At the ML-DFT-r2SCAN level, tetragonal Cs2AgSi (110) (I-42m, tetragonal) shows an ionisation energy of 1.9 eV.
According to ML-HSE06 with spin–orbit coupling, AlAs0.5625P0.4375/In0.25Al0.375Ga0.375As on InP(001) (remark: this method failed a lab check) has a conduction band offset (In0.25Al0.375Ga0.375As relative to AlAs0.5625P0.4375) of 0.0 eV.
At the ML-DFT-r2SCAN level, the S impurity in Al at T = 550 K shows a grain-boundary segregation free energy ΔG_seg of -1.1 eV.
At the ML-r2SCAN with HSE06 band edges level, Zr on Y's site in KBaYSi2O7 (P21/c) (in the growth that favours it most) (remark: further charges may be stable) shows a defect formation energy E^f for a mid-gap Fermi level of -0.9 eV.
At the ML-r2SCAN with HSE06 band edges level, the InP (110)–Hf5Si3 interface (remark: this method failed a lab check) shows a ΦBn of 0.3 eV.
At the ML-r2SCAN+D3 level, a-Ge46Sb15Te39 (at.%) (remark: a learned potential made the glass) shows an estimated band gap excluding tail states of 1.0 eV.
At the ML-r2SCAN+rVV10 with HSE06 band edges level, a Cr (110)/Mg-terminated KMgF3 (001) stack shows a ΦBn of 3.9 eV.
At the ML-DFT-r2SCAN level, tetragonal ordered Hf0.25Zr0.75Ta0.25Nb0.75N3 (I4mm, tetragonal) shows a plasma energy of 1.6 eV.
At the ML-DFT-r2SCAN level, OsRe on amorphous HfO2 (remark: a learned potential made the glass; this method failed a lab check) shows a metal gate effective work function of 4.3 eV.
According to ML-DFT-r2SCAN, Pu and Mn on each other's sites in Pu6Mn23 (Fm-3m) (charge: 0) has an antisite pair formation energy (nearby sites) of 1.0 eV.
At the ML-DFT-HSE06 level, SrCa2Co2AgF12 (R-3) shows an ion-clamped dielectric constant of 2.4.
At the ML-DFT-HSE06 level, tetragonal KPbF3 (P4mm, tetragonal) shows an estimated band gap of 4.8 eV.